Within ML-r²SCAN, Li2Y3AgS6 (No. 14) is found to have a bulk modulus of 60 GPa.